Compound	Space group	Case	Method	Remark	Result
amorphous Hf87B13 oxide	-	-	ML-r2SCAN+rVV10	a learned potential made the glass	Young's modulus 142 GPa
NaTl2MnCl6	I4/m	-	ML-DFT-HSE06	-	estimated band gap 1.58 eV
Pb(001) on Hf-ended SrHfO3(010) (orthorhombic perovskite structure)	-	-	ML-r2SCAN+rVV10	this method failed a lab check	work of separation 0.55 J/m²
KNb0.25Sb0.75O3/Ba0.5Ca0.5TiO3 heterojunction, coherently strained to (001)-oriented Ba0.5Pb0.5TiO3	-	-	an ML model of a dielectric-dependent hybrid+SOC	this method failed a lab check	electron barrier from the first layer into the second 0.91 eV
Mn2RuTe6	P-31m	(10-10) surface	ML-r2SCAN+rVV10	-	surface energy 0.49 J/m²
Sb(0001)/WO3(010) interface	-	-	ML-r2SCAN+rVV10 with HSE06 band edges	-	electron barrier 0.17 eV
Al(001)/NaCl(110) interface	-	-	ML-r2SCAN+rVV10 with HSE06 band edges	-	electron barrier 2.66 eV
La3In8Ga2Ni9Ir8	P-62m	-	ML-DFT-r2SCAN	-	estimated band gap 0.00 eV
Zn2SiO4	Pnma	-	ML-HSEsol	-	static dielectric constant 6.03
glassy 24.2Al2O3-39.8SnO2-36SiO2 (mol%)	-	-	ML-r2SCAN+rVV10	a learned potential made the glass	density 4.08 g/cm³
GaN/amorphous Sc0.7Al0.3O1.09N0.27 interface	-	-	ML-r2SCAN with hybrid band edges	a learned potential made the glass; this method failed a lab check	electron barrier 1.56 eV
HfCl	Fm-3m	-	ML-DFT-r2SCAN	-	formation energy -0.99 eV per atom